Estimates, from a fitted model

For each compound: ML-estimated E_g [eV]; ML-estimated thermal conductivity [W m⁻¹ K⁻¹]; ML-estimated static dielectric constant
Cs3NaSi3Se8: 2.79 0.57 7.3
Pd0.01Pt0.99S2: 0.85 73 17.1
Cu1.27Ag0.73ZnSnS4: 1.53 1.68 10.2
Cs4Pb0.97Sn0.03I6: 3.34 0.315 7.0
Co2S2.7Se0.3O8: 3.68 2.33 6.7
BaMnH9: 2.61 2.24 9.0
I4/mmm Ca3Al2Cl2O5: 6.13 3.71 11.8
Ag3SBr0.53I0.47: 1.03 0.246 15.1
K2AgBr2I: 3.42 0.412 7.0
Hg3S4: 1.80 0.72 18.5
Li0.1Zn0.9Ge0.39Ga1.61N3: 2.99 15.9 10.2
K3Ta2AsS0.08Se10.92: 1.58 0.66 11.3
Co3Ag2P3.2As0.8O14: 3.44 1.56 8.6
Ge0.47Sn0.53Sb4S7: 1.53 0.88 68
Ga(AgTe)3: 0.89 0.370 13.4
PbMo0.65W0.35O4: 3.47 1.37 27.9
ZnInGaTe4: 1.55 2.05 11.7
Na2CdSnSe4: 2.08 0.87 11.6
Si0.2Ge0.8O2: 5.52 6.4 6.7
P21/c NdAlMoO6: 3.33 2.76 17.5
Rb10Zn2Se3Br26: 2.48 0.393 6.8
P21/c NdLaMoO6: 3.40 2.15 17.6
CsGeH3: 3.07 1.61 7.6
La4LuSbS9: 1.97 0.70 22.6
In0.82Ga1.18HgO4: 2.53 5.7 11.8
K3Zr2Sb5O18: 3.95 2.24 13.5
ZnAlSbSe: 1.76 6.7 10.9
Ho2Se3: 2.01 1.98 15.3
O6SbSmSr2: 4.01 2.37 16.9
Ge0.2Ti0.8W2O8: 3.36 2.95 18.1
Pmn21 K2S4CdSi: 3.47 1.02 8.5
TlAsMnS4: 1.90 1.00 14.7